CaAcScO4 (I4mm)
functional: ML-r2SCAN shifted to the HSE06 gap
estimated blueshift of the absorption onset from the bandgap: 0.569 eV

cadmium beryllium sulfide (Cd2BeS3) (Cmc21)
functional: ML-r2SCAN+rVV10 shifted to the HSE06 gap
estimated blueshift of the absorption onset from the bandgap: 0.074 eV